Estimates, from a fitted model

Table. ML-estimated bulk modulus [GPa].
Re2CsO6 (space group Fd-3m): 149
Gd(RuP)2: 128
Ni0.9Zn0.1F2: 117
V0.97Sb1.7Te0.3: 80
CoAg2O2: 128
ZrSe: 118
LiAl0.7Co0.3O2: 136
HgRb3F4: 30.4
ScTi: 73
GeCl2: 19.2
Zr(SnO2)2: 53
Sr5As3O11.3S0.7F: 64
Mg5PO8: 140
NiSiO3 (space group R-3): 206
Al20.2V1.9Nb0.1: 89
FeKTe2: 20.0
NiGdSiAsO7: 118
Sn0.3Ge0.7Se: 35.2
BaSe0.3S0.7 (space group Fm-3m): 45.0
Pt3P: 227
V5GdO14: 71
NdTeBr: 36.0
Ni15Os3O14: 199
RePr2: 54
Ba3Bi2N6O21: 35.1
BaAs2CuO7: 54
NiGdTe3: 53
CdNiGe2O6: 146
Pt0.19Re0.81: 352
CoNi4S5: 105
BaH4O6S: 33.7
InHf4S8 (space group F-43m): 68